# Predictions of a model fitted to DFT (not calculations)

At the ML-DFT (r2SCAN) level, intermetallic Cr2Ni9Ga in P4/mmm shows a lowest plasma frequency of 2.30 eV. According to ML-DFT (r2SCAN), the strontium platinum nitride Sr4PtN in C2/c has a lowest plasma frequency of 1.52 eV.